Surrogate-model predictions

At the surrogate r²SCAN+rVV10 level, cubic V₃Sb(110) grown on cubic Nb₃Al₂C(110) shows a work of separation of 5.33 J/m².
At the surrogate r²SCAN+rVV10 level, tetragonal CrO₂(101) grown on fluorite-type PtIn₂(111) shows a work of separation of 1.36 J/m².
At the surrogate r²SCAN+rVV10 level, Cmcm HfGe2(010) on I4/mcm Zr2Si(101) shows a work of separation of 3.06 J/m².
According to surrogate r²SCAN+rVV10, Pnma Ni2Si(001) on Pm-3m TiIr3(100) has a work of separation of 4.91 J/m².
According to surrogate r²SCAN+rVV10, tetragonal MnGa(001) grown on NaCl-type KI(100) (remark: this method failed a lab check: work of separation) has a work of separation of 0.34 J/m².
According to surrogate r²SCAN+rVV10, trigonal Sc₂C(011̄1) grown on monoclinic Ni₅Ge₃(100) has a work of separation of 3.37 J/m².
At the surrogate r²SCAN+rVV10 level, Pu2C3-type Y₂C₃(100) grown on hexagonal WC(101̄0) shows a work of separation of 2.97 J/m².
At the surrogate r²SCAN+rVV10 level, cubic SnF₃(110) grown on orthorhombic Sc₂S₃(001) shows a work of separation of 0.7 J/m².